Estimated by a model fitted to DFT

crystal  theory  remark  work of separation [J/m²]
Ni₃Sn₄ (001)/rubidium telluride (111) stack  ML-estimated r²SCAN+rVV10  this method failed a lab check: work of separation  0.34
tin (110)/cubic germanium telluride (100) stack  ML-estimated r²SCAN+rVV10  this method failed a lab check: work of separation  0.73
LaCu₂ (101̄1)/molybdenum diphosphide (111) stack  ML-estimated r²SCAN+rVV10  -  2.65
Cu₂ZnGeTe₄ (001)/zinc diselenide (100) stack  ML-estimated r²SCAN+rVV10  -  0.6
tungsten carbide (112̄0)/hafnium (101̄1) stack  ML-estimated r²SCAN+rVV10  -  5
niobium arsenide (001)/tungsten carbide (112̄0) stack  ML-estimated r²SCAN+rVV10  -  4.85
IrGe₄ (0001)/SrCaSn (100) stack  ML-estimated r²SCAN+rVV10  this method failed a lab check: work of separation  1.66
Pd(111) on YTaO4(010) (M′-fergusonite structure)  ML-estimated r²SCAN+rVV10  this method failed a lab check: a work of adhesion's change between two substrates  0.82
ThNi₂ (101̄0)/discandium carbide (011̄1) stack  ML-estimated r²SCAN+rVV10  -  3.43
Ta₂Se (001)/potassium hexachloroplatinate (111) stack  ML-estimated r²SCAN+rVV10  this method failed a lab check: work of separation  0.36
P63/mmc Sr(10-10) on P6/mmm VB2(10-12)  ML-estimated r²SCAN+rVV10  -  2.35
P4/mmm NbIr(100) on Im-3m Na(100)  ML-estimated r²SCAN+rVV10  -  1.84